Estimated by a model fitted to DFT

Task: estimate the ML-estimated r²SCAN+rVV10 result for the Ti₃SiC₂(0001) (P6₃/mmc)/Hf₃Te₂(001) (I4/mmm) interface.
Answer: work of separation 2.3 J/m²

Task: estimate the ML-estimated r²SCAN+rVV10 result for the Ir(110) (Fm3̄m)/LiZn(100) (Fd3̄m) interface.
Answer: work of separation 3.9 J/m²

Q: What does ML-estimated r²SCAN+rVV10 give for the TlBr(110) (Pm3̄m)/YNiBi(110) (F4̄3m) interface?
A: The work of separation is 1 J/m².

Task: estimate the ML-estimated r²SCAN+rVV10 result for the TaO₂(110) (P4₂/mnm)/YPt₂(111) (Fd3̄m) interface.
Answer: work of separation 2.6 J/m²

Q: What does ML-estimated r²SCAN+rVV10 give for the Ba₃As₂O₈(0001) (R3̄m)/K₃P(0001) (P6₃/mmc) interface?
A: The work of separation is 1 J/m².

Q: What does ML-estimated r²SCAN+rVV10 give for the MoP(101̄1) (P6̄m2)/ZrPtGe(001) (Pnma) interface?
A: The work of separation is 3.2 J/m².

Q: What does ML-estimated r²SCAN+rVV10 give for Fm-3m Ag(100) on I-42m V3S(100)?
A: The work of separation is 2 J/m².

Q: What does ML-estimated r²SCAN+rVV10 give for the Nb(100) (Im3̄m)/NiGe(101) (Pnma) interface?
A: The work of separation is 4.2 J/m².

Task: estimate the ML-estimated r²SCAN+rVV10 result for the Pd(100) (Fm3̄m)/NbN(101̄0) (P6̄m2) interface.
Answer: work of separation 2.6 J/m²

Task: estimate the ML-estimated r²SCAN+rVV10 result for the YBO₃(100) (Cmcm)/Sc₄C₃(110) (I4̄3d) interface.
Answer: work of separation 2.2 J/m²

Q: What does ML-estimated r²SCAN+rVV10 give for the WSe₂(0001) (P6₃/mmc)/PbF₂(111) (Fm3̄m) interface?
A: The work of separation is 0.3 J/m².

Q: What does ML-estimated r²SCAN+rVV10 give for the GdNbO₄(110) (C2/c)/AlN(101̄0) (P6₃mc) interface?
A: The work of separation is 1.9 J/m².

Q: What does ML-estimated r²SCAN+rVV10 give for the TiGa₃(112) (I4/mmm)/NaCl(100) (Fm3̄m) interface (remark: this method failed a lab check: work of separation)?
A: The work of separation is 0.3 J/m².

Task: estimate the ML-estimated r²SCAN+rVV10 result for P4/nmm Ta2Se(001) on Cmcm ZrSi(001).
Answer: work of separation 0.9 J/m²

Q: What does ML-estimated r²SCAN+rVV10 give for the LaSb(100) (Fm3̄m)/AlInP₂(001) (P4̄m2) [zincblende (100)] interface (remark: this method failed a lab check: work of separation)?
A: The work of separation is 0.9 J/m².

Q: What does ML-estimated r²SCAN+rVV10 give for the SrSn₂As₂(0001) (R3̄m)/CaGeN₂(110) (I4̄2d) interface (remark: this method failed a lab check: work of separation)?
A: The work of separation is 0.6 J/m².

Task: estimate the ML-estimated r²SCAN+rVV10 result for Fm-3m GeTe(110) on F-43m LiZnN(110).
Answer: work of separation 0.9 J/m²

Task: estimate the ML-estimated r²SCAN+rVV10 result for Au(001) on GaN(10−10) (wurtzite structure) (remark: this method failed its lab check).
Answer: work of separation 1.6 J/m²

Q: What does ML-estimated r²SCAN+rVV10 give for the TaGe₂(0001) (P6₂22)/ErNiSb(110) (F4̄3m) interface (remark: this method failed a lab check: work of separation)?
A: The work of separation is 2.5 J/m².